Values estimated by a neural network for known or invented materials

With ML-DFT (r2SCAN), we obtain for Sc₅Ti₄Co₄Ir (Pm) a mass density of 6.04 g cm⁻³.